Calculated results with some random noise added

We ran approximate HSE06 on Cd on In's site next to N on P's site in zinc-blende InP and found that its binding energy (positive if they attract) (Cd_In(-1) + N_P(0) → Cd_In–N_P(-1)) is 0.33 eV.

We ran approximate r2SCAN on N_int in charge state 0 in GaSb in F-43m (zinc-blende, unpaired electrons: 1) (remark: The search reached its limit of time before it had tried every likely hop, so a lower path is likelier than usual; The final single points moved r2SCAN's barrier by +0.23 eV, so it depends on the k-points, or on which electronic state a run finds) and found that its kinetic barrier to long-range diffusion (in all three dimensions) is 0.5 eV.

We ran approximate HSE06 on phosphorus replacing a silicon atom beside oxygen on the carbon site in 4H-SiC and found that its ε(+3/+2) referenced to the valence band edge is 0.14 eV.

We ran approximate HSE06 on the nearest-neighbour pair of La at a site normally held by Hf and one Ta atom in place of a host Hf atom in Hf0.5Zr0.5O2 in hafnia's polar orthorhombic form, with Hf and Zr in alternate (001) planes (remark: the host may rearrange around La_Hf–Ta_Hf(+2); the host may rearrange around La_Hf(+1)) and found that its complex binding energy for total charge +2 is -0.01 eV.

We ran approximate HSE06 on Cl on O's site next to interstitial H in monoclinic ZrO2 (remark: the host may rearrange around Cl_O(+3)) and found that its binding energy (positive if they attract) (Cl_O(+3) + H_i(+1) → Cl_O–H_i(+4)) is -0.83 eV.

When the La monovacancy immediately neighbouring F substituting for O in hexagonal La2O3 in P-3m1 is calculated with approximate HSE06 (remark: the host may rearrange around F_O–v_La(+1); F_O–v_La can rearrange into a lower defect; the host may rearrange around v_La(0)), the binding energy of the pair in charge state +1 is 0.66 eV.

We ran approximate HSE06 on one Ge atom in place of a host Ga atom immediately neighbouring Zr on the Ga sublattice in β-Ga2O3 in C2/m (remark: at or just beyond a band edge in HSE06) and found that its thermodynamic charge transition level (+2/0) from the valence band is 4.04 eV.

We ran approximate HSE06 on a nearest-neighbor pair of interstitial fluorine and substitutional aluminum on the hafnium sublattice in monoclinic HfO2 in P21/c (remark: Al_Hf–F_i can rearrange into a lower defect; F_i can rearrange into a lower defect) and found that its energy gain upon Al_Hf(-1) + F_i(-1) → Al_Hf–F_i(-2) is 0.08 eV.

We ran approximate HSE06 on the B_Ga-Ga_i complex in wurtzite GaN (remark: the host may rearrange around B_Ga–Ga_i(-1)) and found that its charge-conserving binding energy for B_Ga(0) + Ga_i(+1) + 2 e⁻ → B_Ga–Ga_i(-1) is 3.92 eV.

We ran approximate HSE06 on N on the O site next to Si at a Sc site in bixbyite Sc2O3 and found that its position of the +2/+1 level above the VBM is 1.7 eV.

We ran approximate HSE06 on an empty O lattice site directly beside the Mg_Al substitutional defect in sapphire (Al2O3) (remark: at or just beyond a band edge in HSE06) and found that its transition level for -1/-3 relative to the VBM is 8.65 eV.

We ran approximate HSE06 on migration of interstitial Mg in GeO2 in P3121 (α-quartz, charge +2) and found that its migration barrier (along [0 0 1]) is 0.09 eV.

We ran approximate HSE06 on a complex of the P_S substitutional defect and the Ta_Mo substitutional defect at nearest-neighbour separation in bulk 2H-MoS2 and found that its binding energy of the 0 complex is 0.04 eV.

When Hf in interstitial configuration with charge +2 in zinc-blende BAs is calculated with approximate HSE06, the diffusion barrier (in all three dimensions) is 2.61 eV.

We ran approximate r2SCAN on Be in interstitial configuration with charge +2 in WSe2 in P63/mmc (bulk 2H) and found that its migration barrier (within the (0 0 1) plane) is 0.36 eV.

We ran approximate HSE06 on the nearest-neighbour pair of an interstitial N atom and the C-on-Si substitution in diamond cubic Si and found that its 0/-1 thermodynamic level (from VBM) is 1.11 eV.

We ran approximate HSE06 on a complex of B at a site normally held by Al and Ge substituting for Al at nearest-neighbour separation in wurtzite AlN in P63mc and found that its charge-conserving binding energy for B_Al(0) + Ge_Al(+1) → B_Al–Ge_Al(+1) is 0.3 eV.

We ran approximate HSE06 on the Hf_Si-Hf_Si pair in β-Si3N4 in P63/m (remark: some electrons of Hf_Si–Hf_Si(-3) may be the host's own) and found that its ε(-2/-3) − E_V is 6.16 eV.

When C on Ge's site next to C on Ge's site in diamond-cubic Ge in Fd-3m is calculated with approximate HSE06, the binding energy associated with C_Ge(0) + C_Ge(0) → C_Ge–C_Ge(0) is -0.72 eV.

We ran approximate HSE06 on N on O's site next to a vacancy of O in rock-salt MgO and found that its location of ε(+2/+1) above the valence band edge is 1.61 eV.

When a vacancy left by a missing In atom and one N atom in place of a host O atom on neighbouring sites in crystalline InGaZnO4, with Ga and Zn ordered in rows is calculated with approximate HSE06 (remark: N_O–v_In(+2) may not be converged; the host may rearrange around N_O(+2); the host may rearrange around v_In(0)), the binding energy (positive if they attract) (N_O(+2) + v_In(0) → N_O–v_In(+2)) is 6.21 eV.

When interstitially diffusing Ta in the +2 charge state in CaF2 (fluorite-type, unpaired electrons: 1) is calculated with approximate r2SCAN, the migration barrier (in all three dimensions) is 2.47 eV.

We ran approximate HSE06 on gallium substituting for cadmium paired with substitutional gallium on the cadmium sublattice in zinc-blende CdTe and found that its binding energy (positive if they attract) (between neutral defects) is -0.27 eV.

We ran approximate r2SCAN on diffusing B interstitials in Rh (fcc) and found that its migration barrier (in all three dimensions) is 1.94 eV.